Machine-learning estimates, not calculations

With estimated r2SCAN+rVV10, we obtain for the B2 TbMg(110)/monoclinic zirconium tritelluride (10-1) interface a work of interfacial separation of 1.93 J/m². With estimated r2SCAN+rVV10, we obtain for the fcc palladium(110)/fluorite thorium dioxide (110) interface (remark: this method failed a lab check: work of separation) a work of interfacial separation of 1.94 J/m². Calculations on the orthorhombic copper germanium telluride (121)/trigonal strontium metaantimonate (10-11) interface with estimated r2SCAN+rVV10 (remark: this method failed a lab check: work of separation) yield a work of interfacial separation of 0.75 J/m². With estimated r2SCAN+rVV10, we obtain for the orthorhombic Ir2Si(001)/B27-TiB(101) interface a work of interfacial separation of 5.38 J/m².